Properties predicted by machine learning (not first-principles results):

compound	theory	remark	threshold voltage shift ΔV_th [V]
(Th,Ca)O_x-inserted amorphous SiO2/HfO2 (inserted cations: 75% Th, 25% Ca)	ML-DFT-r2SCAN	a learned potential made the glass; this method failed a lab check; the HfO2 is largely crystalline	-0.536